SrCa₄Ge₂N₆ [No. 176] (at 300 K) was studied in ML-DFT-r2SCAN, where its κ_ph ∥ c equals 3.1 W/m-K.

Within ML-DFT-r2SCAN, CdGeAsN [Cc] (at 300 K) is found to have a κ_ph ∥ c of 9 W/m-K.

Hf₄Ta₃Fe₃Sn₂O₂₄ [No. 2] (at 300 K) was studied in ML-r²SCAN+U, where its κ_ph ∥ c equals 4 W/m-K.

Mg₂(SO₃)(SO₄) [No. 2] (at 300 K) was studied in ML-DFT-r2SCAN, where its κ_ph ∥ c equals 3.3 W/m-K.

Within ML-DFT-r2SCAN, Y₂Ag₂SeO₃ [No. 8] (at 300 K) is found to have a κ_ph ∥ c of 1.4 W/m-K.

Ba8Mn8O21 [Pm] (at 300 K) was studied in ML-DFT-r2SCAN, where its κ_ph ∥ c equals 3.4 W/m-K.

KYbGeS₄ [No. 4] (at 300 K) was studied in ML-DFT-r2SCAN, where its κ_ph ∥ c equals 0.7 W/m-K.

KCr2AgSeSF4 [P4/mmm] (at 300 K) was studied in ML-DFT-r2SCAN, where its κ_ph ∥ c equals 1.4 W/m-K.

Within ML-r²SCAN+U, Ba3PtHf2O9 [P-3m1] (at 300 K) is found to have a κ_ph ∥ c of 7 W/m-K.

BiCu₂O₂ [No. 141] (at 300 K) was studied in ML-DFT-r2SCAN, where its κ_ph ∥ c equals 2.1 W/m-K.

Within ML-DFT-r2SCAN, Ba₂RhO₃Br [No. 156] (at 300 K) is found to have a κ_ph ∥ c of 2.1 W/m-K.

Within ML-r²SCAN+rVV10, matlockite-type gadolinium oxychloride (at 300 K) is found to have a κ_ph ∥ c of 1.6 W/m-K.

CuInMo2O8 [C2/c] (at 300 K) was studied in ML-DFT-r2SCAN, where its κ_ph ∥ c equals 4 W/m-K.

Within ML-r²SCAN+rVV10, RbGeSe₃ [No. 162] (at 300 K) is found to have a κ_ph ∥ c of 0.5 W/m-K.

OsW₁₇S₃₆ [No. 38] (at 300 K) was studied in ML-DFT-r2SCAN, where its κ_ph ∥ c equals 4 W/m-K.

BaMn₂P₂ [No. 139] (at 300 K) was studied in ML-DFT-r2SCAN, where its κ_ph ∥ c equals 4 W/m-K.

Within ML-DFT-r2SCAN, Ti3Si14Ge7O48 [Cmmm] (at 300 K) is found to have a κ_ph ∥ c of 30 W/m-K.

Within ML-r²SCAN+U+rVV10, Fr₃Cs₂Ti₂Co₉O₂₂ [No. 12] (at 300 K) is found to have a κ_ph ∥ c of 1.4 W/m-K.

Within ML-DFT-r2SCAN, Rh₂(TeO₄)₃ [No. 148] (at 300 K) is found to have a κ_ph ∥ c of 13 W/m-K.

Ca3Al3NbSi2O14 [P321] (at 300 K) was studied in ML-DFT-r2SCAN, where its κ_ph ∥ c equals 2.2 W/m-K.

Al₂Be₂GeO₇ [No. 121] (at 300 K) was studied in ML-DFT-r2SCAN, where its κ_ph ∥ c equals 33 W/m-K.

Within ML-DFT-r2SCAN, LiAg₃Ta₄O₁₂ [No. 6] (at 300 K) is found to have a κ_ph ∥ c of 2.4 W/m-K.

Li5GaS4 [P21/m] (at 300 K) was studied in ML-r²SCAN+rVV10, where its κ_ph ∥ c equals 1.4 W/m-K.

Within ML-r²SCAN+U, CoVO₄ [No. 63] (at 300 K) is found to have a κ_ph ∥ c of 34 W/m-K.